Estimates for ideal, clean interfaces

Zr(0001) on TaN-ended Ta2N(10−11) (ε-Fe2N structure) | ML-estimated r2SCAN+rVV10 (remark: this method has passed no lab check, and failed one on pairs that react) | interface separation energy: 3.79 J m⁻²
CaSnO₃(001) covered by Ti(0001) | ML-estimated r2SCAN+rVV10 (remark: this method failed a lab check: a work of adhesion's change between two substrates) | interface separation energy: 5.03 J m⁻²
TlBr(100) covered by Ir₃Si(001) | ML-estimated r2SCAN+rVV10 (remark: this method failed a lab check: work of separation) | work of separation per unit area: 0.65 J m⁻²
Fm-3m Cs2GeF6(111) on R-3m RbNdO2(0001) | ML-estimated r2SCAN+rVV10 | work of separation per unit area: 0.29 J m⁻²
Pnma PtGe(101) on P42/mnm ZnF2(110) | ML-estimated r2SCAN+rVV10 (remark: this method failed a lab check: work of separation) | work of separation per unit area: 0.66 J m⁻²
Cmcm CrB(111) on P63mc ZnO(10-10) | ML-estimated r2SCAN+rVV10 (remark: this method failed a lab check: work of separation) | work of separation per unit area: 1.71 J m⁻²
W₂C(111) covered by ScS(100) | ML-estimated r2SCAN+rVV10 | work of separation per unit area: 2.49 J m⁻²
SrTe(100) covered by PdHg(111) | ML-estimated r2SCAN+rVV10 (remark: this method failed a lab check: work of separation) | work of separation per unit area: 1.1 J m⁻²